{"formula": "GaAs/AlAs0.625Sb0.375 heterostructure, coherently strained to (110)-oriented GaAs", "xc": "ML-HSE06 + spin-orbit coupling", "remark": "this method failed a lab check", "electron barrier from the first layer into the second [eV]": -0.12}
{"formula": "Ta2O5–SiO2–Y2O3 glass (70.5 mol% Ta2O5, 21.4 mol% SiO2, 8 mol% Y2O3)", "xc": "ML-r²SCAN+rVV10", "remark": "a learned potential made the glass", "formation energy [eV/atom]": -3.09}
{"formula": "B4ScTi", "sg": "P6/mmm, No. 191", "case": "(21-31) face", "xc": "ML-r2SCAN", "surface energy [J/m²]": 3.13}
{"formula": "H35La3Ni25Y2", "sg": "C2/m, No. 12", "xc": "ML-r2SCAN", "shear modulus [GPa]": 53}